Neural-network predictions.

amorphous Sb23Ga9Te61Se7 was studied in ML-r2SCAN with HSE06's shift (remark: a learned potential made the glass; this method failed a lab check), where its estimated optical band gap E_g from the Tauc plot equals 0.7 eV.